Surrogate-model predictions

HfZrO4 in Pc, Li substituting for Zr next to a Zr atom at an interstitial site, an ordered alloy | ML-estimated HSE06 (remark: shallow levels aren't counted) | transition level above valence band (-3/-4): 5.5 eV
hafnon (HfSiO4), first-neighbour pair formed by Ga on the Hf sublattice and substitutional Al on the Si site | estimated HSE06 (remark: shallow levels aren't counted) | transition level for -1/-2 relative to the VBM: 1.31 eV
rock-salt MgO, Mn_Mg substitutional defect adjacent to the Ga_O substitutional defect | ML-HSE06 (remark: shallow levels aren't counted) | transition level above valence band (+7/+6): 0.29 eV
wurtzite GaN in P63mc, complex of beryllium at a gallium site and a gallium atom at an interstitial site | surrogate HSE06 (remark: shallow levels aren't counted) | +2/0 level relative to the VBM: 2.94 eV
α-Al2O3, F_O-Cl_i complex | ML-HSE06 (remark: shallow levels aren't counted) | transition level above valence band (+2/+1): 2.77 eV
diamond, Ga occupying one C site and B on the C sublattice side by side | estimated HSE06 (remark: shallow levels aren't counted) | (-1/-2) level measured from the valence band maximum: 3.95 eV
monoclinic HfO2, tin replacing a hafnium atom beside iron replacing a hafnium atom | ML-predicted HSE06 (remark: shallow levels aren't counted) | +2/+1 ionization level above the VBM: 0.06 eV
β-Si3N4, Na_Si-Sn_Si pair | ML-HSE06 (remark: shallow levels aren't counted) | transition level above valence band (+1/0): 0.45 eV
diamond cubic Si in Fd-3m, substitutional Se on the Si site paired with F on the Si sublattice at nearest-neighbour distance | ML-estimated HSE06 (remark: shallow levels aren't counted) | ε(+1/0) referenced to the valence band edge: 0.9 eV
InGaZnO4 in P2/m, lanthanum at a zinc site next to substitutional selenium on the oxygen sublattice, an ordered alloy | ML-estimated HSE06 (remark: shallow levels aren't counted) | (+3/+2) level measured from the valence band maximum: 0.57 eV
4H-SiC in P63mc, K_C-Si_C complex | estimated HSE06 (remark: shallow levels aren't counted) | location of ε(+2/+1) above the valence band edge: 0.93 eV
β-Ga2O3, Li on Ga's site next to a vacancy of Ga | estimated HSE06 (remark: shallow levels aren't counted) | (-3/-4) level measured from the valence band maximum: 2.63 eV